Estimates from a network trained on simulations for materials that may not exist:

We ran ML-r2SCAN+rVV10 on F-43m YNiSb(110) on Pn-3m Cu2O(110), fit 2 and found that its interface dipole is -0.19 eV.

We ran ML-HSE06 + spin-orbit coupling on InSb/Al0.375Ga0.625Sb on In0.3125Al0.6875Sb(110) and found that its predicted second layer's gap is 0.66 eV.

We ran ML-r²SCAN on Ba2 Cu3 F14 Sr1 (C2/c, #15) and found that its distance to the next valence band is 0.005 eV.

We ran ML-r²SCAN on Nb1 O8 P2 Rb1 (C2/m, #12) and found that its predicted least direct gap is 3.24 eV.

We ran ML-r²SCAN on Ag2 Al3 Cu1 Ga3 (P-62m, #189) and found that its interband ε2 (1.5 eV) is 47.7.

When a-Ge41Te49Se10 is calculated with ML-r2SCAN+rVV10 (remark: a learned potential made the glass), the mean coordination is 2.8.

When Ge1 Si5 Te7 Th1 (P4/mmm, #123) is calculated with ML-r²SCAN, the interband ε2 (1.25 eV) is 44.1.

We ran ML-r2SCAN shifted to the HSE06 gap on Bi2 Li3 O6 Y1 (C2/m, #12) and found that its onset of direct absorption at 10 per μm is 3.95 eV.

We ran ML-r²SCAN on a-W58Si15B19P8 (remark: a learned potential made the glass) and found that its mean coordination is 11.1.

When Al1 Cu41 Mn3 Zn11 (I4/mmm, #139) is calculated with ML-r²SCAN, the wavelength (dip in reflectance) is 447 nm.

When Br1 F3 O4 Sb4 (Pc, #7) is calculated with ML-r2SCAN+rVV10, the predicted least direct gap is 3.42 eV.

When Bi1 H3 Pr3 S9 Sc2 Y1 (R3, #146) (for T = 300 K) is calculated with ML-r2SCAN+rVV10, the heat capacity weighted anharmonic linewidth percent of frequency is 2.69.